1. Zn3Mg9Se3SO8 (space group Pm, No. 6), Nd_Zn: ML-r2SCAN+rVV10 with HSE06 band edges (remark: further charges may be stable; 4f levels left out) (0/+) CTL above the VBM 3.03 eV
2. SiGe/a-Sc0.7Hf0.3O1.65 interface: ML-r2SCAN with hybrid band edges (remark: a learned potential made the glass; this method failed a lab check) conduction-band offset ΔE_c (barrier for electrons) 2.04 eV